ML-DFT-r2SCAN gives Zr2TaAg (Pmmm) an absorption cross section per particle volume (C$_{abs}$/V) for a small sphere immersed in water, 700 to 1350 nm of 4.22 μm²/μm³.